Learned estimates of DFT results for materials that may not exist:

With ML-r²SCAN+rVV10 with HSE06 band edges, we obtain for tetragonal Cu2CdSnS4 (001) contacted by cubic LaNi2 (111) (remark: this method failed a lab check) an electron injection barrier of 0.31 eV. Calculations on orthorhombic AlFeBaNa2As2P (Pmmn, no. 59) with ML-r2SCAN yield a modulus of rigidity of 26.3 GPa. With ML-r²SCAN+rVV10, without spin-orbit coupling, over all directions, we obtain for monoclinic C4H5DyN2O7S (P21/c, no. 14) an electron effective mass of 8.3 mₑ. Calculations on a-Zr27Se48S25 (at.%) with ML-r2SCAN (remark: a learned potential made the glass) yield a low-frequency dielectric constant of 17.7. With ML-PBEsol, we obtain for a (001)-oriented monoclinic Mo28Hf3Pr35N9 surface (C2/m, no. 12) a vacuum work function of 2.70 eV. Calculations on the β-Ga0.75Al1.25O3/β-Ga2O3 heterojunction, pseudomorphic on β-Al0.5Ga1.5O3(010) with an ML model of a dielectric-dependent hybrid + spin-orbit coupling (remark: this method failed a lab check) yield a VBO (β-Al1.25Ga0.75O3 relative to β-Ga2O3) of -0.06 eV. Calculations on rhombohedral Rb5H4Cl (R-3m, no. 166) with ML-r2SCAN yield a formation energy of -0.63 eV atom⁻¹. With ML-r²SCAN with HSE06's shift, we obtain for a-HfO2–La2O3–MgO (69.5 mol% HfO2, 19.8 mol% La2O3, 10.8 mol% MgO) (remark: a learned potential made the glass; this method failed a lab check) an estimated Tauc bandgap E_g of 5.50 eV. With ML-r²SCAN+U, we obtain for orthorhombic VCuNa2F7 (Pnma, no. 62) an effective mass (holes) of 8.6 mₑ. Calculations on amorphous Ga34In22Se32Te12 with ML-r²SCAN+rVV10 (remark: a learned potential made the glass) yield a ρ of 5.51 g/cm3. With ML-BEEF-vdW, on RPBE's structures, we obtain for the (111) surface of Mn4AlGe3 (Pmmm) an E_ads(S) from BEEF-vdW of -1.49 eV. Calculations on a (001)-oriented monoclinic BiCrB2O6 surface (C2, no. 5) (from the bulk band edges) with ML-HSE06 yield an ionization potential (IP) of 5.34 eV. Calculations on amorphous Al82Sr13Se5 oxide with an ML model of a learned potential yield a ρ of 3.22 g/cm3. With ML-HSE06 + spin-orbit coupling, we obtain for the Sn0.0625Ge0.9375/Ge0.3125Si0.6875 heterojunction, pseudomorphic on Si(001) (remark: this method failed a lab check) a CBO (Si0.6875Ge0.3125 relative to Ge0.9375Sn0.0625) of -0.24 eV. Calculations on ML MoSe2 in contact with 1T-TaSe2 with ML-r²SCAN+rVV10 yield an unrelaxed W_sep of 0.30 J m⁻². Calculations on triclinic Zn3Y8Sr3BaSe4O30 (P-1, no. 2) with ML-HSE06 yield an ion-clamped dielectric constant of 3.90.